{"compound": "ZnBe2Se3", "space_group": "P31", "method": "ML-r2SCAN+rVV10 and r2SCAN", "electron polaron binding [meV]": 26}
{"compound": "MgSb₂O₄", "space_group": "P2₁/c", "method": "ML-r²SCAN", "r2SCAN gap without the coupling [eV]": 3.10}
{"compound": "Ta₄Co₈AsSi₃", "space_group": "Pm3̄m", "method": "ML-r²SCAN", "largest atomic moment [μB]": 1.32}
{"compound": "Na₂Ge₄O₇", "space_group": "P3̄m1", "method": "ML-r²SCAN", "hole mass (along c) [m_e]": 1.29}